1. Na₂Ti₄IBrF₁₆ (P2₁/m, No. 11): ML-r2SCAN+U+rVV10 bulk modulus K 27.4 GPa